These calculated values have been blurred a little, so none is exact

Formula & Space group & Case & Theory & Remark & Result \\
\hline
α-quartz SiO2 & - & As on Si's site next to interstitial F & approximate HSE06 & the host may rearrange around As_Si–F_i(-2) & (0/-2) level measured from the valence band maximum 5.7 eV \\
α-Al2O3 & R-3c & Ca on Al's site & approximate HSE06 & - & +1/0 thermodynamic level (from VBM) 1.31 eV \\
diamond cubic Si & - & complex of Bi in place of one Si atom and an extra, interstitial Cl atom & approximate HSE06 & Bi_Si–Cl_i(+2) is lower with its parts further apart & transition level above valence band (+2/0) 0.45 eV \\
monoclinic HfO2 & P21/c & nearest-neighbour pair of O at an interstitial site and Ti on the Hf sublattice & approximate HSE06 & - & +1/0 level relative to the VBM 1.13 eV \\
2H-MoS2 & - & C on S's site next to Cl on S's site & approximate HSE06 & - & transition level above valence band (+1/0) 0.32 eV \\
zinc-blende GaP & F-43m & Ga vacancy & approximate HSE06 & v_Ga can rearrange into a lower defect & ε(-2/-3) referenced to the valence band edge 1.38 eV \\
wurtzite BeO & - & Li_Be-V_Be complex & approximate HSE06 & Li_Be–v_Be(+2) can rearrange into a lower defect; the host may rearrange around Li_Be–v_Be(+2); Li_Be–v_Be(+1) can rearrange into a lower defect; Li_Be–v_Be can rearrange into a lower defect & location of ε(+2/+1) above the valence band edge 0.17 eV \\
4H-SiC & - & B on Si's site next to interstitial C & approximate HSE06 & - & ε(+1/0) referenced to the valence band edge 1.47 eV \\
sphalerite (ZnS) & - & missing sulfur atom beside chlorine on the sulfur site & approximate HSE06 & - & thermodynamic +3/+1 level above the valence band 1.57 eV \\
diamond & - & N on the C sublattice next to substitutional Al on the C site & approximate HSE06 & - & energy of the 0/-1 transition above the valence band top 4.66 eV \\
wurtzite AlN & - & nearest-neighbor pair of calcium at an aluminum site and a Be_Al substitution & approximate HSE06 & - & E(0/-1) − E_VBM 1.32 eV \\
rock-salt MgO & - & Li_Mg-H_i pair & approximate HSE06 & - & 0/-2 ionization level above the VBM 5.99 eV \\
HfZrO4 & Pc & Ta on Hf's site next to Y on Zr's site, an ordered alloy & approximate HSE06 & some electrons of Ta_Hf–Y_Zr(-3) may be the host's own; some electrons of Ta_Hf–Y_Zr(-4) may be the host's own & -3/-4 thermodynamic level (from VBM) 5.53 eV \\
h-BN & P63/mmc & Mg in place of one B atom next to a vacancy on the B site & approximate HSE06 & Mg_B–v_B(0) can rearrange into a lower defect; Mg_B–v_B(0) has rearranged away from the named sites; Mg_B–v_B(-1) has rearranged away from the named sites; Mg_B–v_B can rearrange into a lower defect & 0/-1 level, VBM-referenced 2.19 eV \\
wurtzite GaN & - & As at a N site paired with P replacing a N atom & approximate HSE06 & - & +1/0 charge-state transition energy above the VBM 0.47 eV \\
hafnon (HfSiO4) & - & F_O-V_Si pair & approximate HSE06 & F_O–v_Si(+1) can rearrange into a lower defect; the host may rearrange around F_O–v_Si(+1); the host may rearrange around F_O–v_Si(0); F_O–v_Si can rearrange into a lower defect & position of the +1/0 level above the VBM 1.67 eV \\
2H-WSe2 & P63/mmc & Nb on W's site next to O on Se's site & approximate HSE06 & - & 0/-1 ionization level above the VBM -0.39 eV \\
monoclinic ZrO2 & - & Sc on Zr's site next to a vacancy of O & approximate HSE06 & - & thermodynamic charge transition level (0/-1) from the valence band 4.59 eV \\